# ML estimates for possibly hypothetical materials (not simulated directly)

ML-HSE06 on a learned potential's paths run on Ca2O4Sn (Pnma, No. 62), Ca diffusion via vacancies, ion charge: 2, path: the easiest finished: diffusion barrier = 0.9 eV
ML-HSE06 on a learned potential's paths run on CoO6SbSr2 (C2/m, No. 12), Sr diffusion via vacancies, ion charge: 2, path: the easiest finished: diffusion barrier = 2.8 eV